{"formula": "Sr3Cs2Br4Cl4", "sg": "P2_1/m", "xc": "ML-r²SCAN+rVV10", "volume per atom [Å3/atom]": 36.7}
{"formula": "HgCs2S2", "sg": "Cmmm", "xc": "ML-rev-vdW-DF2", "volume per atom [Å3/atom]": 39.2}